## SrZrIrO6 (strontium zirconium iridium oxide) (space group P312, #149)
ML-r2SCAN meta-GGA results
vibrational free energy at 100 K: 60.7 meV/atom

## Th2LaKSiC5N12 (space group P21212, #18)
ML-r2SCAN meta-GGA results
vibrational free energy at 100 K: 98.6 meV/atom

## CaSiSe3 (space group Cmce, #64)
ML-r2SCAN+rVV10 results
vibrational free energy at 100 K: 28.1 meV/atom

## Be2CrC3 (space group P2)
ML-r2SCAN meta-GGA results
vibrational free energy at 100 K: 108.2 meV/atom

## CsCa4Sb3 (cesium calcium antimonide) (space group P4/mmm, #123)
ML-r2SCAN+rVV10 results
vibrational free energy at 100 K: 13.5 meV/atom

## CaLi2B6Te2 (space group Aea2, #41)
ML-r2SCAN+rVV10 results
vibrational free energy at 100 K: 81.4 meV/atom

## HfAg2SiO5 (space group Pm, #6)
ML-r2SCAN meta-GGA results
vibrational free energy at 100 K: 61.7 meV/atom

## As2(PO4)3 (space group R-3)
ML-r2SCAN meta-GGA results
vibrational free energy at 100 K: 93.1 meV/atom

## FeAlIn2O6 (iron aluminum indium oxide) (space group R3, #146)
ML-r2SCAN+U results
vibrational free energy at 100 K: 68.1 meV/atom

## intermetallic WNb3 (space group P2/m, #10)
ML-r2SCAN meta-GGA results
vibrational free energy at 100 K: 25.0 meV/atom

## LiLuSe2 (lithium lutetium selenide) (space group R-3m, #166)
ML-r2SCAN meta-GGA results
vibrational free energy at 100 K: 20.9 meV/atom

## Sn7Be7YSb7P14 (space group I212121, #24)
ML-r2SCAN meta-GGA results
vibrational free energy at 100 K: 42.8 meV/atom

## CaAlNbO5 (calcium aluminum niobium oxide) (space group C2/c, #15)
ML-r2SCAN+U results
vibrational free energy at 100 K: 71.8 meV/atom

## AuAsSe (space group Cm, #8)
ML-r2SCAN+rVV10 results
vibrational free energy at 100 K: 18.4 meV/atom

## Hf9Sc2Ti3N8 (space group R-3m)
ML-r2SCAN meta-GGA results
vibrational free energy at 100 K: 53.3 meV/atom

## Cu2TiO4 (copper titanium oxide) (space group P2/m, #10)
ML-r2SCAN+U results
vibrational free energy at 100 K: 62.9 meV/atom

## intermetallic Sr2Sn3Bi3 (space group P-62m, #189)
ML-r2SCAN meta-GGA results
vibrational free energy at 100 K: 2.5 meV/atom

## intermetallic AgIr2 (space group Pnma, #62)
ML-r2SCAN meta-GGA results
vibrational free energy at 100 K: 19.2 meV/atom

## Ba2LaOsO6 (barium lanthanum osmium oxide) (space group P21/c, #14)
ML-r2SCAN+U results
vibrational free energy at 100 K: 46.5 meV/atom

## Cs2KBr3 (cesium potassium bromide) (space group Pnma, #62)
ML-r2SCAN+rVV10 results
vibrational free energy at 100 K: -0.6 meV/atom

## CdSb (space group Pbca)
ML-r2SCAN+rVV10 results
vibrational free energy at 100 K: 8.0 meV/atom

## Ca2Rh3Ge (calcium rhodium germanide) (space group R-3m, #166)
ML-r2SCAN meta-GGA results
vibrational free energy at 100 K: 24.7 meV/atom

## Si3N4 (space group Imma, #74)
ML-r2SCAN+rVV10 results
vibrational free energy at 100 K: 114.4 meV/atom

## LaMg2TaN4 (space group Pmn21)
ML-r2SCAN meta-GGA results
vibrational free energy at 100 K: 66.6 meV/atom